C3Cs3IO9Pb2 in C2/m was studied in ML-r2SCAN meta-GGA, where its hole eff. mass equals 2.75 m_0.